Output of a DFT surrogate for real and hypothetical materials:

La4V2O11 in P-1, vanadium vacancy (Vac_{V}) by ML-HSE06 (remark: further charges may be stable) → transition level above valence band (0/-1) 2.07 eV
K3Sc2Tl6CrSe9 in P-1, (010) surface plane by ML-r2SCAN+rVV10 → ionization potential 4.14 eV
K2Ra2O3 in R-3m by ML-DD-r2SCANH with spin-orbit coupling → estimated band gap 3.88 eV
MgNb2Ge2O8 in P-1 by ML-r2SCAN → estimated band gap 2.22 eV